A fitted model's guesses for real and hypothetical materials (not first-principles results):

Task: estimate the ML-r²SCAN result for amorphous 31.6Ta2O5·42.1SiO2·19.7MgO·6.6TiO2 (remark: a learned potential made the glass).
Answer: estimated band gap including tail states 3.56 eV

Q: What does ML-r²SCAN give for Mg on 4H-SiC(000-1)?
A: The interfacial energy per unit area (γ_int) is 1.08 J m-2.

Task: estimate the ML-r2SCAN+rVV10 result for amorphous Hf75Fe25 oxide (remark: a learned potential made the glass).
Answer: formation energy per atom (E_form) -3.40 eV atom⁻¹

Q: What does ML-r²SCAN give for N dissolved in Pd at 750 K?
A: The intergranular segregation free energy is -0.33 eV.

Q: What does ML-r2SCAN with hybrid band edges give for amorphous La0.9Lu0.1O1.5 on GaN (remark: a learned potential made the glass; this method failed a lab check)?
A: The CBO (barrier for electrons) is 1.65 eV.

Task: estimate the ML-HSE result for amorphous Ge26Si15Sb8Te20Se31 (remark: a learned potential made the glass).
Answer: estimated band gap excluding tail states 1.69 eV

Q: What does ML-r²SCAN give for the (010) surface of NaSr2IO6 in P21/c (from the bulk band edges)?
A: The E_vac − E_VBM is 6.73 eV.

Task: estimate the ML-r2SCAN+rVV10 result for C10H10N2O2 in P21/c.
Answer: estimated band-gap energy 2.95 eV